Estimates for ideal, clean interfaces

Formula; Functional; Remark; Result
CoGa(111) (Pm-3m) on a PdGa(100) (P2₁3) substrate; ML-r²SCAN+rVV10; -; interface separation energy 3.34 J m-2
Fm-3m HfO2(110) on Pna21 ZnSiN2(010); ML-r²SCAN+rVV10; -; interface separation energy 2.16 J m-2
Fm-3m NiSi2(110) on Pnma Ni3B(001); ML-r²SCAN+rVV10; -; interface separation energy 3.88 J m-2
CaZrO₃(001) (Pnma) on a Pr₂O₃(110) (Ia-3) substrate; ML-r²SCAN+rVV10; -; interface separation energy 1.55 J m-2
TiH₂(101) (I4/mmm) on a Cu₃Ge(100) (Pmmn) substrate; ML-r²SCAN+rVV10; -; interface separation energy 1.95 J m-2
Cu(001) on V-ended V3Si(111) (A15 structure); ML-r²SCAN+rVV10; this method has passed no lab check, and failed one on pairs that react; work of interfacial separation per unit area 3.55 J m-2
TbZn(110) (Pm-3m) on a Cr₃C(010) (Pnma) substrate; ML-r²SCAN+rVV10; -; interface separation energy 3.83 J m-2
Nb₃S₄(11-20) (P6₃/m) on a Cr₃C(010) (Pnma) substrate; ML-r²SCAN+rVV10; -; interface separation energy 3.19 J m-2
AgInSe₂(110) (I-42d) on a Li₃NbO₄(110) (I-43m) substrate; ML-r²SCAN+rVV10; -; interface separation energy 0.6 J m-2
Pr(0001) (P6₃/mmc) on a Sc₃InN(110) (Pm-3m) substrate; ML-r²SCAN+rVV10; -; interface separation energy 1.92 J m-2
CoSn(0001) (P6/mmm) on a BaCl₂(001) (Pnma) substrate; ML-r²SCAN+rVV10; this method failed a lab check: work of separation; interface separation energy 0.54 J m-2
Pm-3m K3AuO(110) on F-43m ZnS(110); ML-r²SCAN+rVV10; -; interface separation energy 0.63 J m-2
Pnna GeAsSe(001) on Pnma LaBO3(101); ML-r²SCAN+rVV10; -; interface separation energy 0.36 J m-2
Rh(111) (Fm-3m) on a Cr₃Si(100) (Pm-3n) substrate; ML-r²SCAN+rVV10; -; interface separation energy 5.49 J m-2
NaBr(100) (Fm-3m) on a Ca₂Si(100) (Pnma) substrate; ML-r²SCAN+rVV10; -; interface separation energy 0.39 J m-2
Os(0001) on top of NbO(110); ML-r²SCAN+rVV10; this method has passed no lab check, and failed one on pairs that react; work of interfacial separation per unit area 4.03 J m-2